tetragonal La2Pd4Al3P (space group P-4m2); ML-r2SCAN; R at λ = 550 nm 53.4 %